Machine-learning estimates, not calculations

estimated r2SCAN+rVV10 predicts that LiPb(11$\bar{2}$0)/CoCr$_2$O$_4$(110) (remark: this method failed a lab check: work of separation) has an interfacial work of separation of 1.77 J m-2.
estimated r2SCAN+rVV10 predicts that Bi$_2$Ru$_2$O$_7$(111)/GeSb$_2$Te$_4$(0001) (remark: this method failed a lab check: work of separation) has an interfacial work of separation of 0.63 J m-2.
estimated r2SCAN+rVV10 gives SiC$_2$N$_4$(110)/Ca$_3$AsN(100) an interfacial work of separation of 0.67 J m-2.
estimated r2SCAN+rVV10 gives BaMoO$_3$(110)/P$_2$O$_5$(100) (remark: this method failed a lab check: work of separation) an interfacial work of separation of 1.1 J m-2.
estimated r2SCAN+rVV10 predicts that PtIn$_2$(111)/RuB$_2$(001) has an interfacial work of separation of 2.38 J m-2.
estimated r2SCAN+rVV10 gives Fm-3m Al(111) on P6/mmm ThNi2(10-10) an interfacial work of separation of 4.07 J m-2.
estimated r2SCAN+rVV10 predicts that NiB(010)/cubic CdSe(110) (remark: this method failed a lab check: work of separation) has an interfacial work of separation of 0.95 J m-2.
estimated r2SCAN+rVV10 gives tetragonal YSi$_2$(103)/SrTiO$_3$(110) (remark: this method failed a lab check: work of separation) an interfacial work of separation of 1.09 J m-2.
estimated r2SCAN+rVV10 predicts that Nb$_3$Sn(110)/PbSe(110) (remark: this method failed a lab check: work of separation) has an interfacial work of separation of 2.52 J m-2.
estimated r2SCAN+rVV10 gives HoHg(100)/RuIn$_3$(001) (remark: this method failed a lab check: work of separation) an interfacial work of separation of 2.84 J m-2.
estimated r2SCAN+rVV10 predicts that NiSi$_2$(110)/BaF$_2$(111) (remark: this method failed a lab check: work of separation) has an interfacial work of separation of 0.39 J m-2.
estimated r2SCAN+rVV10 gives Fm-3m Cu(111) on P-1 Te3SeO8(001) (remark: this method failed a lab check: work of separation) an interfacial work of separation of 0.45 J m-2.
estimated r2SCAN+rVV10 predicts that SrHCl(001)/Ba$_5$Sb$_4$(100) has an interfacial work of separation of 0.31 J m-2.
estimated r2SCAN+rVV10 predicts that Au(111)/CuGaS$_2$(110) (remark: this method failed a lab check: work of separation) has an interfacial work of separation of 0.9 J m-2.
estimated r2SCAN+rVV10 predicts that SnO$_2$(100)/KLaO$_2$(0001) has an interfacial work of separation of 0.58 J m-2.
estimated r2SCAN+rVV10 predicts that R-3m AgInO2(01-12) on P42/mnm SnO2(100) has an interfacial work of separation of 1.22 J m-2.
estimated r2SCAN+rVV10 predicts that Li(110)/SrAg$_5$(11$\bar{2}$1) has an interfacial work of separation of 1.47 J m-2.
estimated r2SCAN+rVV10 gives Ta$_2$N(10$\bar{1}$0)/Fe$_4$N(110) an interfacial work of separation of 4.2 J m-2.
estimated r2SCAN+rVV10 gives Pm-3m FeRh(100) on R-3m NaInS2(10-14) (remark: this method failed a lab check: work of separation) an interfacial work of separation of 1.95 J m-2.
estimated r2SCAN+rVV10 predicts that ZrTe$_5$(010)/TaGe$_2$(10$\bar{1}$1) has an interfacial work of separation of 0.96 J m-2.
estimated r2SCAN+rVV10 gives Zr(0001) on B-ended Mo2B(001) (CuAl2 structure) (remark: this method has passed no lab check, and failed one on pairs that react) an interfacial work of separation of 4.65 J m-2.
estimated r2SCAN+rVV10 gives Ni$_3$B(011)/tetragonal MoO$_2$(100) an interfacial work of separation of 1.72 J m-2.
estimated r2SCAN+rVV10 predicts that RuAl(110)/ε-TaN-structured TaN(11$\bar{2}$0) (remark: this method has passed no lab check, and failed one on pairs that react) has an interfacial work of separation of 3.15 J m-2.
estimated r2SCAN+rVV10 gives ErMg(100)/GdNbO$_4$(110) (remark: this method failed a lab check: work of separation) an interfacial work of separation of 1.97 J m-2.
estimated r2SCAN+rVV10 predicts that CuSbS$_2$(001)/InGaAs$_2$(001) [zincblende (100)] has an interfacial work of separation of 0.62 J m-2.
estimated r2SCAN+rVV10 predicts that Mo(110) on ZrO2(−111) (baddeleyite structure) (remark: this method failed a lab check: a work of adhesion's change between two substrates) has an interfacial work of separation of 1.82 J m-2.
estimated r2SCAN+rVV10 gives Ir(100)/Sr$_2$TiO$_4$(001) (remark: this method failed a lab check: work of separation) an interfacial work of separation of 1.32 J m-2.
estimated r2SCAN+rVV10 predicts that CsAuCl$_3$(001)/Cs$_2$ZrCl$_6$(100) has an interfacial work of separation of 0.46 J m-2.
estimated r2SCAN+rVV10 gives W$_5$Si$_3$(110)/β-MoTe$_2$(001) an interfacial work of separation of 1.36 J m-2.
estimated r2SCAN+rVV10 gives Ca(110)/YRh$_2$(100) an interfacial work of separation of 2.44 J m-2.
estimated r2SCAN+rVV10 predicts that P4/mmm NbRu(110) on Immm V3B4(001) has an interfacial work of separation of 5.26 J m-2.
estimated r2SCAN+rVV10 predicts that AgScO$_2$(0001)/hexagonal GaN(0001)A has an interfacial work of separation of 1.83 J m-2.